Learned estimates of DFT results for known or invented materials

amorphous Mg10.9P10.6Zr7Hf6.7O64.8 by ML-r²SCAN+rVV10 (remark: a learned potential made the glass) → formation energy -3.17 eV/atom
monolayer GaS in contact with ZrSiSe by ML-r²SCAN+rVV10 with HSE06 band edges (remark: this method failed a lab check) → electron barrier 1.35 eV
Ba3FeO in Pm-3m, cubic by ML-r²SCAN+rVV10 (remark: without LO-TO splitting) → highest zone-center phonon 257 cm⁻¹
ScHf4P5 in R-3m, rhombohedral by ML-r²SCAN → shear modulus 84 GPa
ZrVIn4 in P6_3mc, hexagonal by ML-r²SCAN → bulk modulus 81 GPa
HoCoO3 in Pnma, orthorhombic, at a temperature of 300 K by ML-r²SCAN → isotopically pure lattice thermal conductivity 10.7 W/(m K)
Ga2CoNi12Ge3W6 in R-3m, rhombohedral by ML-r²SCAN → formation energy -0.08 eV per atom
LaAgAsO in P4/nmm, tetragonal by ML-HSE06 → estimated band gap 0.00 eV
ThBeSbN in P4/nmm, tetragonal by ML-r²SCAN+rVV10 → shear modulus 40.3 GPa
Hf3ScPt8(20-1) surface in Cm, monoclinic by an ML model of the study of adsorption in HSE06+D4 (starting from r²SCAN's structures) → adsorption energy of H2O by HSE06+D4 -1.17 eV
amorphous In58Zn36Sn6 oxide by ML-r²SCAN (remark: a learned potential made the glass) → static dielectric constant 15.2
Rh(001) on MoSi-ended Mo3Si(001) (A15 structure) by ML-r²SCAN+rVV10 (remark: this method failed a lab check) → work of separation 5.16 J/m²
NiV2O6·4H2O in C2/c, monoclinic by ML-r²SCAN → estimated band gap 2.34 eV
CaMg4Au5 in P4/mmm, tetragonal by ML-r²SCAN → plasma frequency 7.10 eV
CaF2(110) with a MgS(100) overlayer by ML-r²SCAN+rVV10 with HSE06 band edges → valence offset (film less substrate) 4.84 eV
amorphous Ge17Ga10Te41Se32 by an ML model of a learned potential → density 4.92 g/cm³
amorphous Mg22Si9.8Hf8.9O59.3 by ML-r²SCAN (remark: a learned potential made the glass) → formation energy -3.01 eV/atom
β-Ga2O3/β-Al1.25Ga0.75O3 on β-Al1.25Ga0.75O3(001) by an ML model of a dielectric-dependent hybrid + spin-orbit coupling (remark: this method failed a lab check) → hole barrier from the first layer into the second 0.20 eV
La11Co4Ge6(100) surface in C2/m, monoclinic by ML-PBEsol → work function 2.71 eV
La7RhPt4 in Cm, monoclinic by ML-r²SCAN → plasma frequency 2.52 eV
Fm-3m MgO(100) on C2/c BiVO4(010) by ML-r²SCAN+rVV10 (remark: this method failed a lab check) → work of separation 0.93 J/m²
Sr2Mg6Mn7TiO24 in P1, triclinic by ML-r²SCAN+U → electron effective mass 3.0 electron masses
amorphous AsSe (atomic ratio As:Se = 28:72) by an ML model of a learned potential → density 4.21 g/cm³
amorphous SbSeS (atomic ratio Sb:Se:S = 31:62:7) by ML-r²SCAN+rVV10 (remark: a learned potential made the glass) → density 4.97 g/cm³
monolayer SnSe2 in contact with Mo(110) by ML-r²SCAN+rVV10 → unrelaxed work of separation 6.36 J/m²
Ba7Sc3InS13 in P4_2/m, tetragonal by ML-r²SCAN → mean lattice thermal conductivity with one isotope of each element at 300 K by the Boltzmann equation in r2SCAN 1.36 W/(m K)
Ca2Cr2O5 in Ima2 by ML-r²SCAN+U (remark: without LO-TO splitting) → highest zone-center phonon 751 cm⁻¹
Na2PtH6 in Fm-3m, cubic, calcium substitutional on sodium by ML-r²SCAN with HSE06 band edges (remark: further charges may be stable) → transition level above valence band (+1/0) 4.51 eV
Sc4Ta3SiAgS8(10-10) surface in P321, trigonal by ML-r²SCAN+rVV10 → surface energy 1.31 J/m²
Mg4SbBr5(112) surface in I4_1/amd, tetragonal by ML-r²SCAN+rVV10 → ionization energy 5.23 eV
SrLaAuSe3 in Cmcm, orthorhombic by ML-r²SCAN+rVV10 → shear modulus 18.4 GPa
Cu in Fm-3m, dilute Ta solute by ML-r²SCAN → heat of solution from its element 1.39 eV